Predictions of a model fitted to DFT for real and hypothetical materials

We ran an ML model of a dielectric-dependent hybrid+SOC on SrSnO3/BiAl0.5Ga0.5O3 on Ca0.5Pb0.5SnO3(001) (remark: this method failed a lab check) and found that its conduction band offset (BiAl₀.₅Ga₀.₅O₃ relative to SrSnO₃) is -0.09 eV.